Task: estimate the ML-r²SCAN result for Au and Nb on each other's sites in hexagonal AuNb₂C (#194) (charge: 0).
Answer: defect formation energy E_form of a closely spaced antisite pair 3.53 eV

Task: estimate the ML-r²SCAN result for Sc and Ra on each other's sites in monoclinic ScRa₂Cl₇ (#14) (charge: 0).
Answer: defect formation energy E_form of a closely spaced antisite pair 2.74 eV

Task: estimate the ML-r2SCAN+rVV10 result for F and S on each other's sites in OsPS3F (P21/c) (charge: 0).
Answer: defect formation energy E_form of a closely spaced antisite pair 2.10 eV

Q: What does ML-r²SCAN give for Ca and Ti on each other's sites in orthorhombic TiCa₂Se₄ (#71) (charge: 0)?
A: The defect formation energy E_form of a closely spaced antisite pair is 0.74 eV.

Q: What does ML-r²SCAN give for Ga and Cr on each other's sites in monoclinic GaCr₃C (#12) (charge: 0)?
A: The defect formation energy E_form of a closely spaced antisite pair is 1.96 eV.

Task: estimate the ML-r²SCAN result for Mg and Nb on each other's sites in Mg4Nb2Te9 (P-3c1) (charge: 0).
Answer: defect formation energy E_form of a closely spaced antisite pair 0.74 eV

Task: estimate the ML-r²SCAN result for Ta and Au on each other's sites in tetragonal Au₅Ta (#123) (charge: 0).
Answer: defect formation energy E_form of a closely spaced antisite pair 1.45 eV

Q: What does ML-r²SCAN give for Al and La on each other's sites in orthorhombic AlLaO₃ (#62) (charge: 0)?
A: The defect formation energy E_form of a closely spaced antisite pair is 7.72 eV.